Surrogate-model predictions for possibly hypothetical materials (not calculations):

ML-DFT (r2SCAN) predicts that Co1 Ge1 Zr4 in P4/mcc has an elastic constant (C12) of 98 GPa.
ML-DFT (r2SCAN) predicts that Ag2 Au2 Yb1 in I4/mmm has an elastic constant (C13) of 80 GPa.